Properties predicted by machine learning for known or invented materials.

formula, functional, remark, density [g/cc]
La0.5Sr0.27Ge0.23O1.48 glass, ML-r2SCAN+rVV10, a learned potential made the glass, 5.4